Calculated results with some random noise added

## monoclinic HfO2, Mg_Hf-Sc_Hf pair
approximate HSE06 results
binding energy (positive if they attract) (Mg_Hf(0) + Sc_Hf(-1) → Mg_Hf–Sc_Hf(-1)): -0.24 eV